Compound, Space group, System, Method, Result
NbIn5Ni4As5Se3, P1, (010) surface, an ML model of the study of adsorption in HSE06 (starting from r²SCAN's structures), ΔE_S* (HSE06) -0.25 eV
tetragonal Mo₃GeSn₆(211) slab, "I4/mmm, #139", -, ML-RPBE, adsorption energy of atomic hydrogen at the GGA-RPBE level -0.30 eV
cubic TbAlFe₁₁NiBi₂(111) slab, "Fm3̄m, #225", -, ML-RPBE, adsorption energy of atomic nitrogen at the GGA-RPBE level -0.85 eV
tetragonal Ba₂Nb₂O₅(001) slab, "P4/nmm, #129", -, ML-RPBE, adsorption energy of atomic chlorine at the GGA-RPBE level -2.34 eV
orthorhombic WMoNiRu(001) slab, "Pmmm, #47", -, ML-RPBE, adsorption energy of CO calculated with the RPBE functional -1.72 eV
trigonal GdZn₃O₄(21̄1̄1) slab, "P3, #143", -, an ML model of the study of adsorption in HSE06+D4 (starting from r²SCAN's structures), E_ads(F) from HSE06+D4 -1.64 eV
tetragonal gadolinium disulfide(102) slab, "P4/nmm, #129", -, ML-RPBE, adsorption energy of atomic nitrogen at the GGA-RPBE level 1.58 eV
tetragonal Nb₂La₃(102) slab, "P4/nmm, #129", -, an ML model of the study of adsorption in HSE06 (starting from r²SCAN's structures), ΔE_Cl* (HSE06) -3.05 eV